# Properties predicted by machine learning for known or invented materials (not first-principles results)

| compound | space group | system | functional | result |
|---|---|---|---|---|
| Sr6CaSn(BO3)6 | R-3 | - | ML-r²SCAN | lattice contribution to the thermal conductivity at 300 K (directional average, single isotope per element, r2SCAN + BTE) 1.69 W/mK |
| Sr6Mg6Zn2HgSe15 | I-4m2 | - | ML-r²SCAN | lattice contribution to the thermal conductivity at 300 K (directional average, single isotope per element, r2SCAN + BTE) 0.95 W/mK |
| Si<sub>5</sub>C<sub>6</sub> | R-3c | temperature: 300 | ML-r²SCAN | lattice contribution to the thermal conductivity at 300 K (directional average, single isotope per element, r2SCAN + BTE) 160 W/mK |
| PbMg<sub>15</sub>Nb<sub>32</sub>O<sub>96</sub> | C2 | temperature: 300 K | ML-r²SCAN | lattice contribution to thermal conductivity in the isotopically pure limit 2.83 W/mK |
| CsIr(SeO<sub>4</sub>)<sub>2</sub> | P1 | temperature: 300 K | ML-r²SCAN | lattice contribution to thermal conductivity in the isotopically pure limit 1.25 W/mK |
| AgInHfS<sub>3</sub> | Cmcm | - | ML-r²SCAN+rVV10 | lattice contribution to the thermal conductivity at 300 K (directional average, single isotope per element, r2SCAN + BTE) 1.01 W/mK |
| HfTi2Ni4Sb4 | I-42m | at 300 K | ML-r²SCAN | lattice contribution to thermal conductivity in the isotopically pure limit 9.3 W/mK |
| ZnCd<sub>2</sub>Se<sub>3</sub> | Cc | temperature: 300 K | ML-r²SCAN | lattice contribution to thermal conductivity in the isotopically pure limit 4.6 W/mK |